These calculated values have been blurred a little, so none is exact

{"compound": "monoclinic HfO₂", "system": "interstitial gold diffusion, singly negative", "method": "approximate DFT-r2SCAN", "remark": "The r2SCAN search in 96 sites also met a path whose top is at only about 1.6 eV", "migration barrier (within the (1 0 0) plane) [eV]": 2.28}